Estimates for ideal, clean interfaces

Calculations on the tetragonal SmSF(001)/monoclinic HfSe3(101) interface with ML-predicted r²SCAN+rVV10 yield a work of separation of 0.5 J m-2.

Calculations on the spinel ZnAl2S4(111)/cubic Rb2PtCl6(111) interface with ML-predicted r²SCAN+rVV10 yield a work of separation of 0.7 J m-2.

With ML-predicted r²SCAN+rVV10, we obtain for the α-GaGeTe(0001)/cubic GaAs(111)A interface a work of separation of 0.4 J m-2.

With ML-predicted r²SCAN+rVV10, we obtain for the orthorhombic Mo2C(111)/hexagonal Co(0001) interface a work of separation of 3.8 J m-2.

Calculations on the cubic HfRu(110)/cubic Na2Se(111) interface with ML-predicted r²SCAN+rVV10 (remark: this method failed a lab check: work of separation) yield a work of separation of 0.7 J m-2.

Calculations on the orthorhombic BaPd(010)/β-WP2(010) interface with ML-predicted r²SCAN+rVV10 yield a work of separation of 1.5 J m-2.

Calculations on the orthorhombic MoP2(021)/tetragonal WSi2(001) interface with ML-predicted r²SCAN+rVV10 yield a work of separation of 2.6 J m-2.

With ML-predicted r²SCAN+rVV10, we obtain for P63/mmc Hf2S(10-12) on Cmce KO(010) (remark: this method failed a lab check: work of separation) a work of separation of 2 J m-2.

With ML-predicted r²SCAN+rVV10, we obtain for the hexagonal La(0001)/CrB-type TaB(001) interface a work of separation of 3.1 J m-2.

Calculations on P6/mmm CoSn(0001) on R-3c Fe2O3(0001) with ML-predicted r²SCAN+rVV10 (remark: this method failed a lab check: work of separation) yield a work of separation of 1.9 J m-2.

With ML-predicted r²SCAN+rVV10, we obtain for the monoclinic Ga2O3(100)/cubic CuI(100) interface a work of separation of 0.4 J m-2.

Calculations on the hexagonal LiPd(0001)/zircon-type YVO4(100) interface with ML-predicted r²SCAN+rVV10 (remark: this method failed a lab check: work of separation) yield a work of separation of 1.6 J m-2.

With ML-predicted r²SCAN+rVV10, we obtain for P63/mmc Mg(0001) on F-43m AlSb(111)A (remark: this method failed a lab check: work of separation) a work of separation of 0.8 J m-2.

With ML-predicted r²SCAN+rVV10, we obtain for La(001) in contact with LiYF4(112) (remark: this method failed a lab check: a work of adhesion's change between two substrates) a work of separation of 0.6 J m-2.

With ML-predicted r²SCAN+rVV10, we obtain for the cubic ScSb(100)/orthorhombic K2PtS2(011) interface (remark: this method failed a lab check: work of separation) a work of separation of 0.3 J m-2.

Calculations on Pm-3m Ni3Si(100) on Im-3m W(100) with ML-predicted r²SCAN+rVV10 yield a work of separation of 5.4 J m-2.